compound & space group & functional & ε_ion \\
\hline
triclinic In₄Ga₂Ni₂Bi₆S₁₇ & P1 & ML-r2SCAN and HSE06 & 15.2 \\